Estimates for ideal, clean interfaces

Q: What does surrogate r2SCAN+rVV10 give for a W2C(101) [Pbcn]/ThN(111) [Fm-3m] stack?
A: The work per unit area to separate the interface into two free surfaces is 3.93 J/m^2.

Task: estimate the surrogate r2SCAN+rVV10 result for a HfO2(111) [Fm-3m]/BaCl2(001) [Pnma] stack.
Answer: work per unit area to separate the interface into two free surfaces 0.47 J/m^2